Machine-learning estimates, not calculations

Formula & Space group & System & Theory & Remark & Result \\
\hline
alpha-Al$_{2}$O$_{3}$ & No. 167 & pair made of calcium at the aluminum position and an aluminum antisite on the oxygen site (CaAl–AlO) & ML-hybrid DFT (HSE06) & shallow levels aren't counted & transition level above valence band (-1/-2) 5.61 eV \\
4H-SiC & - & In$_{i}$ diffusion, +3 charge state & ML-hybrid DFT (HSE06) & - & migration barrier 2.32 eV \\
Al1 N1 & - & pair made of an interstitial chlorine atom and an interstitial beryllium atom (Cl$_{i}$–Be$_{i}$) & ML-predicted hybrid DFT (HSE06) & - & binding energy (positive if they attract) (Be_i(+2) + Cl_i(-1) → Be_i–Cl_i(+1)) 2.04 eV \\
HfZrO4 & Pc & Be on Zr's site next to Mn on Hf's site, an ordered alloy & ML-predicted hybrid DFT (HSE06) & shallow levels aren't counted & transition level above valence band (+1/0) 1.12 eV \\
zircon-type ZrSiO$_{4}$ & - & Ti$_{i}$ diffusion, +1 charge state & ML-predicted DFT (r2SCAN) & - & migration barrier 0.51 eV \\
O1 Zn1 & - & pair made of an interstitial hydrogen atom and an interstitial copper atom (H$_{i}$–Cu$_{i}$) & ML-estimated hybrid DFT (HSE06) & - & binding energy (positive if they attract) (between neutral defects) -0.16 eV \\
N1 Ti1 & - & diffusion of nitrogen-site nickel via nitrogen vacancies & ML-estimated DFT (r2SCAN) & - & migration barrier 3.53 eV \\
alpha-quartz SiO$_{2}$ & - & pair made of selenium at the oxygen position and germanium at the silicon position (SeO–GeSi) & ML-hybrid DFT (HSE06) & - & binding energy (positive if they attract) (between neutral defects) 0.53 eV \\